Gd2LuTi6Au3O18 (space group P21/c) was studied in ML-r²SCAN, where its κ$_{ph}$,min equals 1.1 W/mK.

Within ML-r²SCAN, ordered Hf$_{2}$Zr$_{2}$Sc$_{3}$In$_{0.5}$Ga$_{0.5}$ (space group Pmmn) (remark: probably metallic, and in good metals electrons carry most of the heat) is found to have a κ$_{ph}$,min of 0.66 W/mK.

BaGaAl3 (space group I4mm) was studied in ML-r²SCAN (remark: probably metallic, and in good metals electrons carry most of the heat), where its κ$_{ph}$,min equals 0.79 W/mK.

Al$_{6}$AuP$_{4}$RhSc$_{2}$Y$_{4}$ (space group P4/nmm) was studied in ML-r²SCAN (remark: probably metallic, and in good metals electrons carry most of the heat), where its κ$_{ph}$,min equals 1.0 W/mK.

Within ML-r²SCAN, Mo$_{5}$SnW$_{4}$ (space group P4/mmm) (remark: probably metallic, and in good metals electrons carry most of the heat) is found to have a κ$_{ph}$,min of 1.0 W/mK.

C$_{5}$Hf$_{4}$Mo (space group R-3m) was studied in ML-r²SCAN (remark: probably metallic, and in good metals electrons carry most of the heat), where its κ$_{ph}$,min equals 1.6 W/mK.

BiNbO$_{6}$Sr$_{2}$ (space group P2$_{1}$/c) was studied in ML-r²SCAN, where its κ$_{ph}$,min equals 1.1 W/mK.

Ba3Cr4In (space group R-3m) was studied in ML-r²SCAN (remark: probably metallic, and in good metals electrons carry most of the heat), where its κ$_{ph}$,min equals 0.36 W/mK.

GeY$_{2}$ (space group P-3m1) was studied in ML-r2SCAN+rVV10 (remark: probably metallic, and in good metals electrons carry most of the heat), where its κ$_{ph}$,min equals 0.60 W/mK.

InNi$_{3}$O$_{11}$SrTa (space group C2) was studied in ML-r²SCAN, where its κ$_{ph}$,min equals 1.2 W/mK.

Within ML-r²SCAN, GaMo$_{5}$NbTa$_{13}$ (space group Fm-3m) (remark: probably metallic, and in good metals electrons carry most of the heat) is found to have a κ$_{ph}$,min of 0.75 W/mK.

Within ML-r²SCAN, Y3Sr2Ag3 (space group Immm) (remark: probably metallic, and in good metals electrons carry most of the heat) is found to have a κ$_{ph}$,min of 0.43 W/mK.

Nb$_{4}$TaZr (space group P2/m) was studied in ML-r²SCAN (remark: probably metallic, and in good metals electrons carry most of the heat), where its κ$_{ph}$,min equals 0.64 W/mK.

Fe$_{5}$Ga$_{4}$Mo (space group P4/mmm) was studied in ML-r²SCAN (remark: probably metallic, and in good metals electrons carry most of the heat), where its κ$_{ph}$,min equals 1.1 W/mK.

Within ML-r²SCAN, Tb3DyAs12O24 (space group Ccc2) is found to have a κ$_{ph}$,min of 0.81 W/mK.

Within ML-r2SCAN+rVV10, Mg$_{5}$Pd$_{3}$Zn (space group P2$_{1}$/c) (remark: probably metallic, and in good metals electrons carry most of the heat) is found to have a κ$_{ph}$,min of 0.77 W/mK.

FeRh$_{3}$Y$_{2}$ (space group P6$_{3}$/mmc) was studied in ML-r²SCAN (remark: probably metallic, and in good metals electrons carry most of the heat), where its κ$_{ph}$,min equals 0.80 W/mK.

Within ML-r2SCAN+rVV10, CsHoS$_{3}$Zn (space group Cmcm) is found to have a κ$_{ph}$,min of 0.49 W/mK.

CoO$_{6}$WY$_{2}$ (space group P2$_{1}$/c) was studied in ML-r2SCAN+U, where its κ$_{ph}$,min equals 1.3 W/mK.

Sc8FeAu2 (space group C2/m) was studied in ML-r²SCAN (remark: probably metallic, and in good metals electrons carry most of the heat), where its κ$_{ph}$,min equals 0.73 W/mK.

Within ML-r2SCAN+rVV10, KSmTe$_{2}$ (space group R-3m) is found to have a κ$_{ph}$,min of 0.37 W/mK.

Au$_{3}$Pd$_{3}$Zr$_{2}$ (space group P-6m2) was studied in ML-r²SCAN (remark: probably metallic, and in good metals electrons carry most of the heat), where its κ$_{ph}$,min equals 0.72 W/mK.

Within ML-r²SCAN, Si$_{3}$Y (space group I-4) (remark: probably metallic, and in good metals electrons carry most of the heat) is found to have a κ$_{ph}$,min of 1.0 W/mK.

Cu$_{5}$Zn (space group P-62m) was studied in ML-r²SCAN (remark: probably metallic, and in good metals electrons carry most of the heat), where its κ$_{ph}$,min equals 1.1 W/mK.

MnRuSnTa (space group F-43m) was studied in ML-r²SCAN, where its κ$_{ph}$,min equals 1.1 W/mK.

Within ML-r2SCAN+rVV10, Cs3SbTe3 (space group P213) is found to have a κ$_{ph}$,min of 0.20 W/mK.

CdZnS2 (space group Pmn21) was studied in ML-r²SCAN, where its κ$_{ph}$,min equals 0.66 W/mK.

Within ML-r²SCAN, Hf2RuZn (space group I-4m2) (remark: probably metallic, and in good metals electrons carry most of the heat) is found to have a κ$_{ph}$,min of 0.74 W/mK.

O$_{4}$Sc$_{2}$Sr (space group R-3c) was studied in ML-r²SCAN, where its κ$_{ph}$,min equals 1.6 W/mK.

Within ML-r2SCAN+rVV10, Ba$_{8}$GaPt$_{3}$ (space group R-3m) (remark: probably metallic, and in good metals electrons carry most of the heat) is found to have a κ$_{ph}$,min of 0.20 W/mK.

Within ML-r²SCAN, Si$_{5}$Ta$_{3}$Zn (space group C2) (remark: probably metallic, and in good metals electrons carry most of the heat) is found to have a κ$_{ph}$,min of 1.3 W/mK.

Within ML-r²SCAN, La$_{5}$PtSi$_{2}$ (space group I4/mcm) (remark: probably metallic, and in good metals electrons carry most of the heat) is found to have a κ$_{ph}$,min of 0.38 W/mK.